Surrogate-model predictions (not first-principles results):

[ML-r²SCAN] stack with a mixed oxide of silver (75%) and sodium (25%) between amorphous SiO2 and amorphous HfO2 (remark: a learned potential made the glass; this method failed a lab check; the HfO2 is largely crystalline): threshold shift = -1.137 V
[ML-r²SCAN] stack with a mixed oxide of actinium (75%) and scandium (25%) between amorphous SiO2 and amorphous HfO2 (remark: a learned potential made the glass; this method failed a lab check; the HfO2 is largely crystalline): threshold shift = -0.518 V
[ML-r²SCAN] a-SiO2/(Ce,Gd)O_x/a-HfO2 (interlayer with Ce:Gd = 50:50 and 10.9×10¹⁴ cations cm⁻²) (remark: a learned potential made the glass; this method failed a lab check; the HfO2 is largely crystalline): threshold shift = -0.475 V
[ML-r²SCAN] stack with a mixed oxide of carbon (50%) and ytterbium (50%) between amorphous SiO2 and amorphous HfO2 (remark: a learned potential made the glass; this method failed a lab check; the HfO2 is largely crystalline): threshold shift = -0.293 V
[ML-r²SCAN] amorphous SiO2/HfO2 with an oxide layer of 50% Ge and 50% Nb (remark: a learned potential made the glass; this method failed a lab check; the HfO2 is largely crystalline): threshold shift = -0.155 V
[ML-r²SCAN] stack with a mixed oxide of germanium (75%) and calcium (25%) between amorphous SiO2 and amorphous HfO2 (remark: a learned potential made the glass; this method failed a lab check; the HfO2 is largely crystalline): threshold shift = -0.295 V
[ML-r²SCAN] stack with a mixed oxide of indium (50%) and molybdenum (50%) between amorphous SiO2 and amorphous HfO2 (remark: a learned potential made the glass; this method failed a lab check; the HfO2 is largely crystalline): threshold shift = -0.205 V
[ML-r²SCAN] stack with a mixed oxide of cesium (50%) and thulium (50%) between amorphous SiO2 and amorphous HfO2 (remark: a learned potential made the glass; this method failed a lab check; the HfO2 is largely crystalline): threshold shift = -1.106 V
[ML-r²SCAN] stack with a mixed oxide of niobium (50%) and neodymium (50%) between amorphous SiO2 and amorphous HfO2 (remark: a learned potential made the glass; this method failed a lab check; the HfO2 is largely crystalline): threshold shift = -0.310 V
[ML-r²SCAN] stack with a mixed oxide of niobium (75%) and tellurium (25%) between amorphous SiO2 and amorphous HfO2 (remark: a learned potential made the glass; this method failed a lab check; the HfO2 is largely crystalline): threshold shift = -0.476 V
[ML-r²SCAN] stack with a mixed oxide of calcium (75%) and lithium (25%) between amorphous SiO2 and amorphous HfO2 (remark: a learned potential made the glass; this method failed a lab check; the HfO2 is largely crystalline): threshold shift = -0.874 V
[ML-r²SCAN] stack with a mixed oxide of tantalum (75%) and lead (25%) between amorphous SiO2 and amorphous HfO2 (remark: a learned potential made the glass; this method failed a lab check; the HfO2 is largely crystalline): threshold shift = -0.377 V
[ML-r²SCAN] stack with a mixed oxide of samarium (75%) and aluminum (25%) between amorphous SiO2 and amorphous HfO2 (remark: a learned potential made the glass; this method failed a lab check; the HfO2 is largely crystalline): threshold shift = -0.388 V
[ML-r²SCAN] amorphous SiO2/HfO2 with an oxide layer of 75% W and 25% Nb (remark: a learned potential made the glass; this method failed a lab check; the HfO2 is largely crystalline): threshold shift = -0.204 V
[ML-r²SCAN] amorphous SiO2/HfO2 with an oxide layer of 75% In and 25% C (remark: a learned potential made the glass; this method failed a lab check; the HfO2 is largely crystalline): threshold shift = -0.155 V
[ML-r²SCAN] stack with a mixed oxide of terbium (75%) and cesium (25%) between amorphous SiO2 and amorphous HfO2 (remark: a learned potential made the glass; this method failed a lab check; the HfO2 is largely crystalline): threshold shift = -0.761 V
[ML-r²SCAN] stack with a mixed oxide of sodium (75%) and phosphorus (25%) between amorphous SiO2 and amorphous HfO2 (remark: a learned potential made the glass; this method failed a lab check; the HfO2 is largely crystalline): threshold shift = -1.279 V
[ML-r²SCAN] amorphous SiO2/HfO2 with an oxide layer of 75% Yb and 25% Ge (remark: a learned potential made the glass; this method failed a lab check; the HfO2 is largely crystalline): threshold shift = -0.212 V
[ML-r²SCAN] amorphous SiO2/HfO2 with an oxide layer of 75% Pm and 25% Eu (remark: a learned potential made the glass; this method failed a lab check; the HfO2 is largely crystalline): threshold shift = -0.519 V
[ML-r²SCAN] stack with a mixed oxide of polonium (50%) and thulium (50%) between amorphous SiO2 and amorphous HfO2 (remark: a learned potential made the glass; this method failed a lab check; the HfO2 is largely crystalline): threshold shift = -0.720 V
[ML-r²SCAN] amorphous SiO2/HfO2 with an oxide layer of 75% Sc and 25% W (remark: a learned potential made the glass; this method failed a lab check; the HfO2 is largely crystalline): threshold shift = -0.123 V
[ML-r²SCAN] a-SiO2/(Ba,Li)O_x/a-HfO2 (interlayer with Ba:Li = 50:50 and 3.6×10¹⁴ cations cm⁻²) (remark: a learned potential made the glass; this method failed a lab check; the HfO2 is largely crystalline): threshold shift = -1.199 V
[ML-r²SCAN] stack with a mixed oxide of gallium (75%) and aluminum (25%) between amorphous SiO2 and amorphous HfO2 (remark: a learned potential made the glass; this method failed a lab check; the HfO2 is largely crystalline): threshold shift = 0.151 V
[ML-r²SCAN] amorphous SiO2/HfO2 with an oxide layer of 75% B and 25% Cs (remark: a learned potential made the glass; this method failed a lab check; the HfO2 is largely crystalline): threshold shift = -0.968 V